In place of calculations or measurements, all entries below give a machine-learned model's estimate of what the named method would yield. Some random noise has been added.

With the estimated HSE functional, the attachment energy (one extra neutral interstitial joining a neutral cluster, positive if bound) for Co at an interstitial site added to the C2V cluster in Si works out to 3.1 eV.
Here the pairing energy (positive if bound) for neutral pair from neutral constituents for the Fe-Si pair (Fe_i–Si_O) in tetragonal SrTiO3 is given by estimated HSE as 3.0 eV.
We report the estimated r²SCAN dopant segregation energy for Sn at a site normally held by Si at the boundary between silicon (111) and a film of V3B2 (remark: an idealized interface) as -0.5 eV.
Note on copper (111) bonded to lithium metasilicate (100) with 13.4 O atoms per square nanometre in between (remark: not checked against measurements): relaxed work of separation (impurity left on the energetically preferred surface) with estimated r²SCAN is about 0.6 J/m^2.
If estimated HSE is used for the Te–Zr complex ($\mathrm{Te_{Sb}}$–$\mathrm{Zr_{i}}$) in gallium antimonide (GaSb), the resulting complex binding energy (positive means attraction) for neutral pair from neutral constituents is about 0.1 eV.
Our estimated r²SCAN estimate of the bulk-to-interface transfer energy (dopant energy at the best interface site minus that in the semiconductor) for Se on a host lattice site at the buried interface of strontium monogermanide-covered silicon (110) (remark: an idealized interface) is -2.94 eV.
Property: best-site segregation energy; system: interstitial Pd where molybdenum disilicide meets germanium (110) (remark: an idealized interface); estimated r²SCAN value: -1.12 eV.
Applied to substitutional Bi on the Si site at the zirconium dodecaboride (relaxed from COD 8100741)/silicon (110) interface (remark: an idealized interface), estimated r²SCAN gives the segregation energy per dopant atom as -0.5 eV.
Estimated binding energy (neutral pair from neutral constituents, positive if bound) for the $\mathrm{In_{Al}}$-$\mathrm{Cu_{i}}$ complex in rhombohedral perovskite AlLaO$_3$ (estimated HSE): 0.63 eV.
With the estimated HSE functional, the association energy (neutral defects, positive = bound) for Co on Si's site next to Zn on Si's site in diamond cubic Si (Fd-3m) works out to 0.4 eV.
Result for an interface holding C at a dose of 6.9e14 cm^-2 between platinum (001) and Re-ended rhenium diboride (0001) (remark: not checked against measurements), estimated r²SCAN level, relaxed interfacial work of separation: 3.9 J/m^2.
[estimated r²SCAN+rVV10] The relaxed separation energy per unit area for ruthenium monosilicide (110) covered first with O at 1.09 monolayer coverage and then with indium (101) (remark: this method has passed no lab check, and failed one on pairs that react) is about 1.27 J/m^2.
